Properties predicted by machine learning for real and hypothetical materials (not calculations)

KLuS$_2$ (R-3m), S-site Cl (ClS) by ML-r2SCAN+rVV10 with HSE06 band edges (remark: further charges may be stable) → charge-state transition level (0/+1) referenced to the VBM 3.22 eV
Rb$_4$As$_2$Se$_9$ (C2/c) by ML-r2SCAN+rVV10 → m$_e$* 1.30 m_e
non-crystalline AlSrBO$_x$N$_y$ (Al:Sr:B = 81:10:9, O:N = 47:53) by ML-r2SCAN+rVV10 (remark: a learned potential made the glass) → tensile modulus 162 GPa
P4/mbm Mo$_3$B$_2$(110)/F-43m HfPdSn(110) junction by ML-r2SCAN+rVV10 (remark: this method failed a lab check) → work of separation 3.92 J/m2
Ca4Cu5Si2Pt5 (P6/mmm) by ML-r2SCAN meta-GGA → plasma energy ħω_p 3.92 eV
interface of CdS with AlP, pseudomorphic on InP(001) by ML-HSE06 with spin–orbit coupling (remark: this method failed a lab check) → conduction band offset ΔE$_c$ (positive if lower in CdS) 0.36 eV
La6Y2Al3Ga10Os (Cm) by ML-r2SCAN meta-GGA → predicted bandgap 0.00 eV
InSc$_2$N$_3$ (Cmc2$_1$), pair of Sc_In and In_Sc antisite defects, charge: 0 by ML-r2SCAN meta-GGA → energy required to interchange two atoms on nearby lattice sites 0.25 eV
Sc$_3$Cu$_4$Si$_4$ (Immm) by ML-r2SCAN meta-GGA → plasma energy ħω_p 3.16 eV
AlGaRu2 (P21/m), Ga and Ru on each other's sites, charge: 0 by ML-r2SCAN meta-GGA → energy required to interchange two atoms on nearby lattice sites 1.62 eV
non-crystalline Ga$_{0.67}$Hf$_{0.17}$Al$_{0.11}$Li$_{0.05}$O$_{1.535}$ by ML-r2SCAN with HSE06's shift (remark: a learned potential made the glass; this method failed a lab check) → predicted Tauc gap energy E$_T$ 4.10 eV
NbCoS$_4$ (Imm2) by ML-r2SCAN+rVV10 → enthalpy of formation -0.78 eV/atom
AgCuPdS$_3$ (Pbca) by ML-r2SCAN meta-GGA → electronic contribution to the dielectric constant from r2SCAN 18.7
BaSrY$_2$S$_5$ (C2/m), Ba vacancy defect (VBa) by ML-HSE06 hybrid DFT (remark: further charges may be stable) → charge-state transition level (0/+1) referenced to the VBM 0.42 eV
C$_{13}$H$_{16}$Sc$_2$O (Cmcm) by ML-r2SCAN+rVV10 → m$_e$* 4.1 m_e
(110) TlBi$_2$Se$_3$ surface (Immm) by ML-RPBE → work function 4.01 eV